These calculated values have been blurred a little, so none is exact

Crystal	Symmetry	System	Functional	Remark	Result
diamond cubic Si	Fd-3m	complex of arsenic substituting for silicon and sulfur substituting for silicon	approximate HSE06	-	+1/0 ionization level above the VBM 0.74 eV
HfO2	Pca21	Si on Hf's site next to Y on Hf's site	approximate HSE06	the host may rearrange around Si_Hf–Y_Hf(+1); the host may rearrange around Si_Hf–Y_Hf(+2)	energy of the +2/+1 transition above the valence band top 0.62 eV